Approximate values: calculated results with some random noise added.

The predicted transition level above valence band (0/-1) for Ga on Al's site next to Li on Al's site in wurtzite AlN (P63mc), using approximate PBE0, is 2.03 eV.
For the metastable transition level below conduction band (+4/+3) of C on O's site next to N on O's site in α-Al2O3 (R-3c) (remark: the host may rearrange around C_O–N_O(+3)), approximate HSE yields 7.71 eV.
Evaluating the lowest energy found relative to the nearest pair (charge -1, 4.37 Å apart) for a defect pair of substitutional Ca on the Al site and substitutional Y on the Al site (Ca_{Al}–Y_{Al}) in aluminium nitride with approximate r²SCAN gives -0.16 eV.
The approximate r²SCAN data give the metastable transition level above valence band (+2/+1) for a defect pair of substitutional Si on the Al site and H at an interstitial site (Si_{Al}–H_{i}) in corundum (aluminum(III) oxide) as 4.38 eV.
Density functional theory with approximate r²SCAN puts the segregation energy (from the interior of Si0.5Ge0.5) for Si0.5Ge0.5 on Ge(001) with a substitutional B impurity (Ge or Si site) at the interface (2D concentration of 0.78×10¹⁴ atoms per cm²) (remark: the alloy is an ordered stand-in) at about -0.2 eV.
We consider a defect pair of substitutional Sr on the La site and a vacant O site (Sr_{La}–Va_{O}) in hexagonal lanthanum sesquioxide (P-3m1), for which the approximate r²SCAN transition level above valence band (-1/-3) is 4.89 eV.
The approximate HSE value of the transition level above valence band (0/-1) for a defect pair of substitutional Ca on the Y site and a vacant Y site (Ca_{Y}–Va_{Y}) in cubic yttrium sesquioxide (Ia-3) (remark: the host may rearrange around Ca_Y–v_Y(0); the host may rearrange around Ca_Y–v_Y(-1)) is about 1.11 eV.
For a system consisting of a defect pair of substitutional F on the S site and a vacant Mo site (F_{S}–Va_{Mo}) in molybdenite (moly disulfide) (P63/mmc), the approximate r²SCAN transition level above valence band (0/-1) is about -0.21 eV.
In the approximate HSE06 + SOC description of the In0.3125Al0.6875As0.6875Sb0.3125/MgS0.25Se0.75 interface on InP(110) (remark: this method failed a lab check: barrier for electrons), the electron barrier from the first layer into the second is -0.1 eV.
We consider a defect pair of substitutional P on the Si site and a vacant O site (P_{Si}–Va_{O}) in hafnium(IV) silicate (I41/amd), for which the approximate r²SCAN binding energy (positive if they attract) (P_Si(-1) + v_O(0) → P_Si–v_O(-1)) is about 0.97 eV.
Based on approximate r²SCAN+rVV10 with HSE06 band edges, the conduction offset (film less substrate) for P41212 SiO2(101) on P-3m1 Tm2O2S(0001) (remark: 4f levels left out) is estimated at about 0.9 eV.
Approximate r²SCAN puts the energy relative to the main interface site (in place of Ga, in the third atomic layer of GaAs) for Mg in place of Al or Ga at the interface of Al0.25Ga0.75As on GaAs(001) (1.56×10¹⁴ per cm²) at 0.02 eV.
Here the binding energy (positive if they attract) (Ge_Al(+1) + Mg_Al(0) → Ge_Al–Mg_Al(+1)) for a defect pair of substitutional Ge on the Al site and substitutional Mg on the Al site (Ge_{Al}–Mg_{Al}) in alpha-aluminum(III) oxide (R-3c) is given by approximate HSE as about 0.28 eV.
Our approximate PBE0 estimate of the transition level above valence band (+3/0) for a defect pair of substitutional N on the O site and substitutional Ta on the Hf site (N_{O}–Ta_{Hf}) in monoclinic hafnium(IV) oxide is 1.42 eV.
